{"formula": "(210)-oriented Sc2SnO surface", "sg": "Pnma", "xc": "ML-r2SCAN+rVV10", "work function [eV]": 3.78}
{"formula": "(041)-oriented Ba3Rh2Sn3 surface", "sg": "Cmcm", "xc": "ML-DFT (r2SCAN)", "work function [eV]": 2.30}